Machine-learning estimates, not calculations

ML-predicted HSE06 run on 4H-silicon carbide, complex of substitutional aluminum on the silicon site and beryllium at an interstitial site (Al_{Si}–Be_{i}) (remark: shallow levels aren't counted) finished: transition level ε(1+/1−) measured from the VBM = 2.67 eV